Estimated by a model fitted to DFT

{"compound": "film of bcc Nb(110) on rock-salt LiF(100)", "method": "ML-r²SCAN+rVV10", "remark": "this method failed a lab check: work of separation", "interface separation energy [J/m2]": 0.5}
{"compound": "Fm-3m KI(100) on Pnma Sr3SiO(010)", "method": "ML-r²SCAN+rVV10", "interface separation energy [J/m2]": 0.5}
{"compound": "film of cubic ZrN(100) on orthorhombic ScSi(010)", "method": "ML-r²SCAN+rVV10", "interface separation energy [J/m2]": 1.5}
{"compound": "film of cubic RuAl(111) on rock-salt LiI(100)", "method": "ML-r²SCAN+rVV10", "remark": "this method failed a lab check: work of separation", "interface separation energy [J/m2]": 1.1}
{"compound": "film of tetragonal K2MgH4(001) on tetragonal Cu2ZnSnSe4(100)", "method": "ML-r²SCAN+rVV10", "interface separation energy [J/m2]": 0.6}
{"compound": "Pt3Sn(111)/TaN-terminated Ta2N(−12−11) interface", "method": "ML-r²SCAN+rVV10", "remark": "this method has passed no lab check, and failed one on pairs that react", "work of interfacial separation per unit area [J/m2]": 3.9}
{"compound": "I4/mmm ZrAl3(001) on P4/nmm LaOBr(001)", "method": "ML-r²SCAN+rVV10", "remark": "this method failed a lab check: work of separation", "interface separation energy [J/m2]": 0.6}
{"compound": "film of cubic V3Sb(110) on spinel ZnRh2O4(110)", "method": "ML-r²SCAN+rVV10", "remark": "this method failed a lab check: work of separation", "interface separation energy [J/m2]": 5.8}